Values estimated by a neural network for materials that may not exist

When orthorhombic Cs₂P₃Se₆ [Ibam] is calculated with ML-r²SCAN, the electronic permittivity by r2SCAN is 4.81.